Estimates, from a fitted model

Cs₂LaI₅'s ML-estimated melting point is 933 kelvin. Te₃WBr₅'s ML-estimated melting point is 536 kelvin. Sb₇S's ML-estimated melting point is 713 kelvin.